Surrogate-model predictions

α-Ti2Se(110) deposited on half-Heusler NdPdBi(110) by ML-r2SCAN+rVV10 (remark: this method failed a lab check: work of separation) -> W_sep 2.19 J m⁻²
CuPd(110) on Sr-ended SrMoO3(001) (cubic perovskite structure) by ML-r2SCAN+rVV10 (remark: this method has passed no lab check, and failed one on pairs that react) -> W_sep 1.53 J m⁻²
cubic potassium zinc fluoride (110) deposited on orthorhombic beryllium silicon nitride (010) by ML-r2SCAN+rVV10 -> W_sep 2.11 J m⁻²
B2 PrHg(110) deposited on α-Co2Si(100) by ML-r2SCAN+rVV10 -> W_sep 3.58 J m⁻²